These calculated values have been blurred a little, so none is exact.

The approximate HSE06 prediction for the pair binding energy (p-type limit, EF = Ev, positive if bound) of a pair made of a vacancy on the carbon sublattice and a boron-on-silicon substitution (V_C–B_Si) in 3C-silicon carbide is 2.29 eV.
For a pair made of fluorine in an interstitial position and an oxygen-on-nitrogen substitution (Fᵢ–O_N) in gallium nitride (remark: F_i can rearrange into a lower defect), we find the approximate HSE06 pair binding energy ((O_N–Fᵢ)⁰ from O_N⁺ + Fᵢ⁻, positive if bound) to be 1.15 eV.
For Al on Si's site next to Sc on Si's site in 4H-SiC (P63mc), the approximate HSE06 pair binding energy ((Al_Si–Sc_Si)²⁻ from Al_Si⁻ + Sc_Si⁻, positive if bound) is -0.7 eV.
Entry for C on Ga's site next to a vacancy of N in wurtzite GaN (P63mc) (remark: C_Ga–v_N can rearrange into a lower defect): approximate HSE06 pair binding energy ((C_Ga–V_N)⁰ from C_Ga⁺ + V_N⁻, positive if bound) = about 1.8 eV.
Approximate HSE06 pair binding energy (n-type limit, EF = Ec, positive if bound) for a pair made of fluorine in an interstitial position and a substitutional arsenic dopant (Fᵢ–As_Si) in silicon: about 0.8 eV.
The table lists the approximate HSE06 pair binding energy ((C_O–Hᵢ)⁰ from C_O⁻ + Hᵢ⁺, positive if bound) for a pair made of hydrogen in an interstitial position and a carbon-on-oxygen substitution (Hᵢ–C_O) in alpha-alumina as about 2.40 eV.
Note on a pair made of an yttrium-on-hafnium substitution and a nitrogen-on-oxygen substitution (Y_Hf–N_O) in m-hafnium oxide (remark: the host may rearrange around N_O–Y_Hf(+1)): pair binding energy ((N_O–Y_Hf)⁺ from N_O²⁺ + Y_Hf⁻, positive if bound) with approximate r2SCAN is about 0.3 eV.
Based on approximate r2SCAN, the pair binding energy ((N_O–Si_Hf)⁵⁺ from N_O⁵⁺ + Si_Hf⁰, positive if bound) for N on O's site next to Si on Hf's site in HfZrO4 (Pc, an ordered alloy) (remark: N_O–Si_Hf(+5) has rearranged away from the named sites; N_O–Si_Hf(+5) may not be converged; the host may rearrange around N_O(+5); N_O(+5) may not be converged) is estimated at about 3.14 eV.
Applied to a pair made of hydrogen in an interstitial position and a nitrogen-on-oxygen substitution (Hᵢ–N_O) in sapphire (alumina), approximate HSE06 gives the pair binding energy ((N_O–Hᵢ)⁰ from N_O⁻ + Hᵢ⁺, positive if bound) as about 2.25 eV.
Density functional theory with approximate HSE06 puts the pair binding energy ((Re_W–Hᵢ)²⁺ from Re_W⁺ + Hᵢ⁺, positive if bound) for a pair made of hydrogen in an interstitial position and a rhenium-on-tungsten substitution (Hᵢ–Re_W) in 2H-tungsten diselenide (P6₃/mmc, no. 194) (remark: the donor level of Re_W is probably too deep) at -0.9 eV.
